CeTm3S6 (P2_1/m); ML-r2SCAN meta-GGA (remark: without LO-TO splitting); highest Γ-point phonon frequency: 342 cm⁻¹